{"compound": "Mg2Pt4Cu3", "space_group": "C2/m, monoclinic", "method": "ML-DFT-PBEsol", "intrinsic resistivity at 300 K [μΩ cm]": 6}
{"compound": "PtSi3", "space_group": "Im-3", "method": "ML-DFT-r2SCAN", "intrinsic resistivity at 300 K [μΩ cm]": 54}
{"compound": "Ca2Ag4Ge2Pd7", "space_group": "I4/mmm, tetragonal", "method": "ML-DFT-r2SCAN", "intrinsic resistivity at 300 K [μΩ cm]": 14}
{"compound": "Sc2TiTaMoIn", "space_group": "Imm2, orthorhombic", "method": "ML-DFT-r2SCAN", "intrinsic resistivity at 300 K [μΩ cm]": 92}
{"compound": "ScFe4Ge8", "space_group": "I4/mmm, tetragonal", "method": "ML-DFT-PBEsol", "intrinsic resistivity at 300 K [μΩ cm]": 90}
{"compound": "Na4CrCo7B8", "space_group": "P-3, trigonal", "method": "ML-DFT-r2SCAN", "intrinsic resistivity at 300 K [μΩ cm]": 38}
{"compound": "Sc2MgPd2Zn2", "space_group": "C2/m, monoclinic", "method": "ML-DFT-r2SCAN", "intrinsic resistivity at 300 K [μΩ cm]": 28}
{"compound": "Hf5Ru6In", "space_group": "Fmm2, orthorhombic", "method": "ML-PBEsol with spin–orbit coupling", "intrinsic resistivity at 300 K [μΩ cm]": 12}
{"compound": "Pd6AlS2", "space_group": "I4mm, tetragonal", "method": "ML-DFT-r2SCAN", "intrinsic resistivity at 300 K [μΩ cm]": 86}
{"compound": "Ni2CoSe6", "space_group": "Pbca, orthorhombic", "method": "ML-DFT-PBEsol", "intrinsic resistivity at 300 K [μΩ cm]": 63}
{"compound": "Hf5As3", "space_group": "Pnma, orthorhombic", "method": "ML-DFT-PBEsol", "intrinsic resistivity at 300 K [μΩ cm]": 147}
{"compound": "PmAl2B2", "space_group": "P-3m1, trigonal", "method": "ML-DFT-r2SCAN", "intrinsic resistivity at 300 K [μΩ cm]": 15}
{"compound": "Zr2PdP3", "space_group": "P4mm, tetragonal", "method": "ML-PBEsol with spin–orbit coupling", "intrinsic resistivity at 300 K [μΩ cm]": 34}
{"compound": "Sr3MnN3", "space_group": "P63/m", "method": "ML-DFT-PBEsol", "intrinsic resistivity at 300 K [μΩ cm]": 147}
{"compound": "ScCo4Sn3", "space_group": "I4/mmm, tetragonal", "method": "ML-DFT-r2SCAN", "intrinsic resistivity at 300 K [μΩ cm]": 18}
{"compound": "Mn4CoGe", "space_group": "P42/mmc, tetragonal", "method": "ML-PBEsol with spin–orbit coupling", "intrinsic resistivity at 300 K [μΩ cm]": 88}
{"compound": "WPt2", "space_group": "Immm, orthorhombic", "method": "ML-DFT-r2SCAN", "intrinsic resistivity at 300 K [μΩ cm]": 15}
{"compound": "Ta4MnGe", "space_group": "P4/mcc, tetragonal", "method": "ML-DFT-r2SCAN", "intrinsic resistivity at 300 K [μΩ cm]": 107}
{"compound": "CuNi2Sb", "space_group": "P-43m, cubic", "method": "ML-DFT-r2SCAN", "intrinsic resistivity at 300 K [μΩ cm]": 14}
{"compound": "YbMg2As2", "space_group": "P-3m1, trigonal", "method": "ML-PBEsol with spin–orbit coupling", "intrinsic resistivity at 300 K [μΩ cm]": 37}
{"compound": "Zr2Ta20Nb19Ru3", "space_group": "P4/mmm, tetragonal", "method": "ML-DFT-r2SCAN", "intrinsic resistivity at 300 K [μΩ cm]": 26}
{"compound": "Hf3AlSi2", "space_group": "Cmcm, orthorhombic", "method": "ML-DFT-r2SCAN", "intrinsic resistivity at 300 K [μΩ cm]": 26}
{"compound": "CaCo2Cr2", "space_group": "I4/mmm", "method": "ML-DFT-PBEsol", "intrinsic resistivity at 300 K [μΩ cm]": 43}
{"compound": "BaGe2P2", "space_group": "R-3m, rhombohedral", "method": "ML-DFT-PBEsol", "intrinsic resistivity at 300 K [μΩ cm]": 55}
{"compound": "Cr3Si-type Zr3Hg", "method": "ML-DFT-r2SCAN", "intrinsic resistivity at 300 K [μΩ cm]": 30}
{"compound": "AuSe", "space_group": "C2/c, monoclinic", "method": "ML-DFT-r2SCAN", "intrinsic resistivity at 300 K [μΩ cm]": 39}
{"compound": "Dy2Mn3Co7", "space_group": "P3m1, trigonal", "method": "ML-DFT-r2SCAN", "intrinsic resistivity at 300 K [μΩ cm]": 64}
{"compound": "LuCa2ZnB", "space_group": "P4mm, tetragonal", "method": "ML-DFT-r2SCAN", "intrinsic resistivity at 300 K [μΩ cm]": 27}
{"compound": "Y3Th9ZrIr", "space_group": "Cmcm, orthorhombic", "method": "ML-DFT-r2SCAN", "intrinsic resistivity at 300 K [μΩ cm]": 88}
{"compound": "La4Y3Sn15Rh5", "space_group": "P63mc, hexagonal", "method": "ML-PBEsol with spin–orbit coupling", "intrinsic resistivity at 300 K [μΩ cm]": 99}
{"compound": "Hf2AlSi", "space_group": "P21/m, monoclinic", "method": "ML-DFT-r2SCAN", "intrinsic resistivity at 300 K [μΩ cm]": 20}
{"compound": "SrAcZn2", "space_group": "Fm-3m, cubic", "method": "ML-DFT-r2SCAN", "intrinsic resistivity at 300 K [μΩ cm]": 33}